Output of a DFT surrogate for possibly hypothetical materials (not first-principles results).

Formula  Symmetry  Case  Functional  Remark  Result
LaSc0.75In0.25O3/AgTa0.25Nb0.75O3 on KTa0.25Nb0.75O3(001)  -  -  an ML model of a dielectric-dependent hybrid + spin-orbit coupling  this method failed a lab check  conduction band offset ΔE_c (positive if lower in the first layer) -3.3 eV
MgTi4N5  C2/m  -  ML-r²SCAN+rVV10  -  shear modulus G 206 GPa
Pa3C2Br2  P63/mmc  -  ML-r²SCAN  -  formation energy from the elements -1.0 eV per atom
Ca3Mg3Nb2FePt9  No. 119  -  ML-r²SCAN  -  shear modulus G 55 GPa
Fm-3m Au(110) on Cmc21 BaMgF4(010)  -  -  ML-r²SCAN+rVV10 with HSE06 band edges  this method failed a lab check  n-SBH 3.8 eV
Ni5RhGe2  No. 55  neutral nickel vacancy (VNi), Ni-rich  ML-r²SCAN  -  energy of formation 1.0 eV
glassy SiO2-SrO-Al2O3 (molar ratio 45.9:36.5:17.6)  -  -  an ML model of a learned potential  -  specific mass 3.2 g cm⁻³
MgTe/Al0.8125Ga0.1875As0.3125Sb0.6875, strained to ZnTe (001)  -  -  ML-HSE06 + spin-orbit coupling  this method failed a lab check  valence band offset ΔE_v (positive if lower in the second layer) -1.1 eV